Approximate values from a learned model for possibly hypothetical materials.

Formula & Theory & Hole barrier from the film into the substrate [eV] \\
\hline
film of α-B6O(0001) on rhombohedral Al4C3(0001) & ML-r2SCAN+rVV10 with HSE06 band edges & -1.46 \\
film of rhombohedral LaAlO3(0001) on rhombohedral Ga2O3(01-12), fit 2 & ML-r2SCAN+rVV10 with HSE06 band edges & -0.22 \\
film of monoclinic HgCdO2(100) on cubic Ge(111) & ML-r2SCAN+rVV10 with HSE06 band edges & -1.57 \\
P63mc CdBr2(0001) [4H polytype] on Fm-3m KCl(100), fit 3 & ML-r2SCAN+rVV10 with HSE06 band edges & -0.62 \\